Machine-learning estimates, not calculations

* Y3Al5O12 (space group Ia-3d), C migration by the vacancy mechanism, garnet, on O's site, paired with a vacancy of O, charge 0: ML-estimated r²SCAN migration barrier 1.84 eV
* zinc-blende ZnTe, Si interstitial migration, q = 0: ML-HSE06 migration barrier 0.62 eV
* wurtzite GaN, vacancy-assisted diffusion of substitutional Mn on Ga sites, q = -2: surrogate r²SCAN migration barrier 2.35 eV
* diamond-cubic C, vacancy-assisted diffusion of substitutional Pd on C sites, q = 0: surrogate HSE06 migration barrier 8.49 eV
* wurtzite BeO, vacancy-assisted diffusion of substitutional Sr on Be sites, q = -2: surrogate HSE06 migration barrier 2.37 eV
* tetragonal ZrO2, vacancy-assisted diffusion of substitutional N on O sites, q = -1: ML-estimated r²SCAN migration barrier 2.32 eV
* zinc-blende BAs, Hf interstitial migration, q = +2: ML-estimated HSE06 migration barrier 2.44 eV
* α-quartz SiO2, Sc interstitial migration, q = +3: ML-estimated r²SCAN migration barrier 0.46 eV
* ordered crystalline ZnGaInO4, Ba interstitial migration, q = +2: ML-predicted r²SCAN migration barrier 1.4 eV
* cuprite Cu2O, Cd interstitial migration, q = 0: ML-r²SCAN migration barrier 0.27 eV
* rutile GeO2, Se interstitial migration, q = -2: estimated r²SCAN migration barrier 1.1 eV
* wurtzite ZnO, Al interstitial migration, q = +1: ML-HSE06 migration barrier 1.13 eV
* TiO2 (space group P42/mnm), Pt migration by the interstitial mechanism, rutile, charge 0: ML-predicted r²SCAN migration barrier 1 eV
* GaAs (space group F-43m), Cu migration by the interstitial mechanism, zinc-blende, charge 0: ML-r²SCAN migration barrier 0.27 eV
* fluorite-type CaF2, Se interstitial migration, q = -2: ML-estimated r²SCAN migration barrier 1.06 eV
* bixbyite In2O3, vacancy-assisted diffusion of substitutional Te on O sites, q = +2: surrogate r²SCAN migration barrier 2.64 eV
* zircon-type ZrSiO4, Ga interstitial migration, q = +1: estimated r²SCAN migration barrier 0.19 eV
* rock-salt TiC, vacancy-assisted diffusion of substitutional As on Ti sites: ML-estimated r²SCAN migration barrier 4.91 eV
* rock-salt TiN, vacancy-assisted diffusion of substitutional As on Ti sites: ML-r²SCAN migration barrier 3.5 eV
* GaP (space group F-43m), As migration by the interstitial mechanism, zinc-blende, charge -1: surrogate r²SCAN migration barrier 0.81 eV
* 3C-SiC, Ni interstitial migration, q = +1: ML-predicted r²SCAN migration barrier 1.66 eV
* Ge (space group Fd-3m), Pd migration by the interstitial mechanism, diamond-cubic, charge +1: estimated r²SCAN migration barrier 0.1 eV
* Si2N2O (space group Cmc21), Bi migration by the interstitial mechanism, orthorhombic, charge +1: ML-r²SCAN migration barrier 0.92 eV
* θ-Al2O3, vacancy-assisted diffusion of substitutional S on O sites, q = -2: ML-estimated r²SCAN migration barrier 4.54 eV